All results below come from a machine-learned surrogate that estimates what the named method would give; none is a calculation or measurement. Some random noise has been added.

In ML-estimated HSE06 hybrid DFT, the association energy (isolated defects minus complex) for neutral pair from neutral constituents associated with the oxygen–nitrogen complex (O$_{\mathrm{i}}$–N$_{\mathrm{Si}}$) in zinc-blende GeSi (F$\bar{4}$3m, chemically ordered alloy) is about 1.27 eV.
According to ML-estimated HSE06 hybrid DFT, the binding energy (positive if they attract) (between neutral defects) for a S atom occupying an As lattice site paired with an O atom occupying an As lattice site in B3 aluminum arsenide equals 0.2 eV.
The E_bind (positive means attraction) for neutral pair from neutral constituents that ML-estimated HSE06 hybrid DFT assigns to a pair made of manganese substituting for germanium and bromine substituting for silicon in zinc-blende SiGe (F-43m, an ordered alloy) is 2.19 eV.
ML-estimated r2SCAN meta-GGA predicts the bulk-to-interface segregation energy for the Cr3Si (A15)/Si (001) heterointerface hosting a substitutional Mg atom (remark: an idealized interface) to be about -3.94 eV.
This section concerns Ta on Ge's site next to interstitial W in zinc-blende SiGe (F-43m, an ordered alloy), whose binding energy (positive if they attract) (between neutral defects) in ML-estimated HSE06 hybrid DFT is about 1.1 eV.
The ML-estimated r2SCAN meta-GGA data give the segregation energy (dopant energy at the best interface site minus that inside the semiconductor) for an interstitial Fe atom at the boundary between Ge (001) and a film of a-Tm0.9Zn0.1O1.45 (remark: an idealized interface; a learned potential made the glass) as about -3.8 eV.
If you need the relaxed adhesion energy (work per area to split the interface, minimized over which surface keeps the impurity) for the Ru (0001)-on-MgO (001) (rock salt structure) interface carrying 8.0e14 atoms/cm² of B (remark: not checked against measurements), ML-estimated r2SCAN meta-GGA gives 1.6 J/m^2.
ML-estimated HSE06 hybrid DFT puts the binding energy (positive if they attract) (between neutral defects) for C on Ga's site next to O on Sb's site in zinc-blende GaSb (F-43m) at 1.0 eV.
Question: For B at an interstitial site where TaGe2 (CrSi2 type) meets Si (110) (remark: an idealized interface), what is the interface segregation energy (lowest-energy interface site minus semiconductor bulk site) in ML-estimated r2SCAN meta-GGA? Answer: -4.09 eV.
Method: ML-estimated HSE06 hybrid DFT; property: binding energy E$_b$ for neutral pair from neutral constituents (positive = bound); structure: the complex formed by carbon on the zinc site and a scandium interstitial in O1 Zn1; value: 2.81 eV.
When substitutional In on the Si site at the interface of Si (001) with an overlayer of Zr5Ge3 (remark: an idealized interface) is treated with ML-estimated r2SCAN meta-GGA, the segregation energy (negative when the best interface site is more stable than a site inside the semiconductor) is -2.8 eV.
As for one Cl atom in an interstitial position held at the vacancy-dopant cluster SV in diamond cubic silicon (#227), the neutral-interstitial binding energy with ML-estimated HSE06 hybrid DFT comes out at 4.1 eV.
In the case of a complex of interstitial niobium and interstitial sodium in zircon-type HfSiO4, the binding energy (positive if they attract) (between neutral defects) from ML-estimated HSE06 hybrid DFT is 0.5 eV.
Q: What is the ML-estimated r2SCAN+rVV10 impurity-modified work of separation for a layer of Sn (100) on a substrate of B-terminated ZrB2 (0001) (aluminium diboride structure) with O at 0.75 monolayer coverage sandwiched between them (remark: this method has passed no lab check, and failed one on pairs that react)? A: about 1.0 J/m^2.
ML-estimated HSE06 hybrid DFT predicts the capture energy (drop in energy on adding one neutral interstitial to the neutral cluster) for the defect in α-germanium made by adding the Na interstitial to a dopant-vacancy complex of composition Se4V to be about 2.1 eV.
The ML-estimated HSE06 hybrid DFT result for the E_b (positive if bound) for neutral pair from neutral constituents of Si_Ga-Zr_i in gallium monoarsenide is 0.1 eV.
Result for Ni (111) on NiGe (210) (MnP structure) with 4.0 atoms/nm² of C where the two meet (remark: this method has passed no lab check, and failed one on pairs that react), ML-estimated r2SCAN+rVV10 level, separation energy per unit area (after relaxation, impurity kept on the side that minimizes the energy): about 2.6 J/m^2.
The predicted energy of segregation (dopant at the optimal interface site minus dopant in the semiconductor) for a single Nb interstitial at the plane of contact between TaSi2 and Ge (111) (remark: an idealized interface), using ML-estimated r2SCAN meta-GGA, is -3.1 eV.
